Approximate values: calculated results with some random noise added.

For a vertical CdCl<sub>2</sub>/SrFI heterostructure of monolayers (remark: this method failed a lab check: barrier for holes), the approximate r2SCAN+rVV10 with HSE06 band edges hole barrier from SrFI into CdCl<sub>2</sub> is 1.80 eV.
If approximate r2SCAN with HSE06 band edges is used for Ca5Au2 on O-terminated diamond(110) (remark: this method failed its lab check), the resulting E<sub>c</sub> − E<sub>F</sub> at the interface is about 1.7 eV.
Evaluating the hole barrier from In<sub>0.375</sub>Al<sub>0.625</sub>As<sub>0.375</sub>Sb<sub>0.625</sub> into Al<sub>0.6875</sub>Ga<sub>0.3125</sub>Sb for the In<sub>0.375</sub>Al<sub>0.625</sub>As<sub>0.375</sub>Sb<sub>0.625</sub>/AlGaSb (Al content 68.75%) interface (substrate: GaSb(001)) with approximate HSE06 + SOC gives -0.30 eV.
For fluorine replacing oxygen neighboring zirconium replacing yttrium in cubic Y<sub>2</sub>O<sub>3</sub>, we find the approximate r²SCAN lowest energy found at a separation of 4.0 Å relative to the nearest-neighbor pair (charge state +2) to be about -0.31 eV.
Within approximate HSE06, the three-dimensional migration energy for Zr migration by the vacancy mechanism in GaN (P63mc, wurtzite, on Ga's site, paired with a vacancy of Ga, charge -2) comes to about 2.9 eV.
With the approximate HSE06 functional, the metastable (2+/+) level's depth below the conduction band minimum for S on O's site next to interstitial O in beta-Ga2O3 (C2/m) (remark: S_O–O_i(+2) has rearranged away from the named sites) works out to 1.9 eV.
Applied to Se for Si in the film (site 4, with 4 Ti and 2 Ge as neighbours) at a contact of amorphous Ti0.50(Si,Ge)0.50 on Si0.5Ge0.5, sample 14, approximate r2SCAN (VASP, relaxed) gives the dopant segregation energy referenced to the bulk as -2.2 eV.
Note that the approximate r2SCAN+rVV10 with HSE06 band edges hole barrier from Bi<sub>2</sub>OS<sub>2</sub> into AlInN<sub>2</sub> for P4/nmm Bi2OS2(001) on Pmc21 AlInN2(100) [wurtzite (11-20)] is 0.6 eV.
Result for Zn replacing Ge or Si at the interface between Ge and the Si(001) substrate (impurity sheet density 1.69×10¹⁴ cm⁻²), approximate r²SCAN level, ΔE (substituting for Si in Si atomic layer 3, relative to the main interface site): 0.72 eV.
When the TaSb<sub>2</sub>(001)/As<sub>2</sub>S<sub>3</sub>(010) interface (remark: this method failed a lab check: a barrier's change between two metals on one substrate) is treated with approximate r2SCAN+rVV10 with HSE06 band edges, the E<sub>c</sub> − E<sub>F</sub> at the interface is about 1.03 eV.
In the case of substitutional In on Si site 4 of plane 4, with 4 Si nearest neighbors, in sample 2 of an amorphous Ti<sub>0.50</sub>Si<sub>0.50</sub> contact to Si, the change in electron Schottky barrier height from approximate r2SCAN (VASP, relaxed) is 0.48 eV.
